## Y<sub>3</sub>ZrSi<sub>2</sub>Ag<sub>2</sub>Se<sub>10</sub> [P1]
ML-hybrid DFT (HSE06) results
sub-bandgap reflectance: 0.223